These calculated values have been blurred a little, so none is exact

BN (space group No. 194), Si interstitial migration, hexagonal, +2 charge state by approximate r2SCAN -> migration barrier (within the (0 0 1) plane) 0.02 eV
Al2O3 (space group R-3c), Cl migration by the interstitial mechanism, corundum, charge -1 by approximate r2SCAN (remark: In r2SCAN a form with the displaced host atom further from the guest, or the host further rearranged, lies up to 0.2 eV below the lowest compact form; The r2SCAN search in 270 sites also met a path whose top is at only about 0.8 eV) -> migration barrier (in all three dimensions) 0.8 eV